Approximate values from a learned model for known or invented materials (not calculations).

[ML-DFT-r2SCAN] Rb₂CuErTe₄ (rubidium copper erbium telluride) [I-42m, no. 121], neutral Te vacancy, Te-rich: formation energy = 0.65 eV
[ML-r2SCAN+U] NaLiCoF₄ (sodium lithium cobalt fluoride) [R3m, no. 160], absolute temperature 300 K: isotopically pure lattice thermal conductivity = 2.98 W/(m K)
[ML-r2SCAN+U] YCuPt₂O₆ (yttrium copper platinum oxide) [Cmmm, no. 65]: formation energy = -1.49 eV per atom
[ML-DFT-r2SCAN] bcc Ta (110): work function = 4.85 eV